Task: estimate the ML-r²SCAN result for AgPd4Pt2 (#166).
Answer: energy of cohesion 4.40 eV per atom